# Output of a DFT surrogate

We ran ML-r2SCAN meta-GGA on tetragonal ZrMn2Al2 (I4/mmm, No. 139) and found that its magnitude of the spin polarisation P at the Fermi energy is 0.5 %. We ran ML-r2SCAN meta-GGA on orthorhombic V72ZnGe23N24 (Fmm2, No. 42) and found that its magnitude of the spin polarisation P at the Fermi energy is 1.0 %. When cubic HfTaV4 (F-43m, No. 216) is calculated with ML-r2SCAN meta-GGA, the magnitude of the spin polarisation P at the Fermi energy is 43.0 %. When cubic Mn12CoCu2Au (Fm-3m, No. 225) is calculated with ML-r2SCAN meta-GGA, the magnitude of the spin polarisation P at the Fermi energy is 15.6 %.